ML estimates for known or invented materials (not calculations):

1. Ba4LiAlGe4Se12 [Pmn21]: ML-HSE06 hybrid DFT optical permittivity ε_opt 5.86